Estimates from a network trained on simulations for known or invented materials.

crystal & space group & case & functional & remark & result \\
\hline
BiGaTiO$_5$ (bismuth gallium titanium oxide) & C2/c & - & ML-HSE06 & - & predicted band gap 3.21 eV \\
Fm-3m Co$_2$MnSi(110)/F-43m GaAs(110) & - & - & ML-r2SCAN+rVV10 & this method failed a lab check & work of separation 2.23 J/m² \\
Zr2ON2 & C2/c & - & ML-HSE06 & - & electronic permittivity 6.69 \\
Y4Mo2Sn3Al3 & R3m & - & ML-r2SCAN & - & plasma frequency 1.69 eV \\
V-Cu-Zn-Al compound VCu$_4$ZnAl$_2$ & P4/mmm & (113) facet & ML-r2SCAN & - & work function 4.47 eV \\
MgCdHg$_2$Se$_4$ (magnesium cadmium mercury selenide) & P-1 & for T = 300 K & ML-r2SCAN+rVV10 & - & isotopically pure lattice thermal conductivity 0.49 W/(m K) \\
CdAlSbSe(010) surface & Pmn2$_1$ & - & ML-r2SCAN & - & ionization potential 4.99 eV \\
Sc$_8$Co$_3$Si$_8$Rh & Cmmm & - & ML-r2SCAN & - & shear modulus 81 GPa \\